Output of a DFT surrogate (not simulated directly).

With ML-r2SCAN, we obtain for amorphous SiO2/HfO2 with an oxide layer of 75% Ga and 25% Tl (remark: a learned potential made the glass; this method failed a lab check; the HfO2 is largely crystalline) a threshold shift of -0.350 V.